Formula	Symmetry	Theory	Plasma frequency [eV]
Ta2Nb5Ti	No. 139	ML-r²SCAN	6.40
Ca3Ac2Ge6Au7	No. 44	ML-r²SCAN	3.09
Hf3GaSc2	P4/mmm	ML-r²SCAN	3.25
CrIrSi2	No. 221	ML-r²SCAN	4.89
Al5Cu8AgIr4	P3m1	ML-r²SCAN	4.95
La6FeGe2	P-62m	ML-r²SCAN	1.69
VPd6S	No. 123	ML-r²SCAN	3.00
HfSSn	No. 229	ML-r²SCAN	4.94
Zr6RhPt	No. 139	ML-r²SCAN	3.81
Sc4NiZn3	P4/mmm	ML-r²SCAN	4.35
LaTh3S4	C2/m	ML-r2SCAN+rVV10	4.96
Ga15SiRuPb3	No. 65	ML-r²SCAN	4.77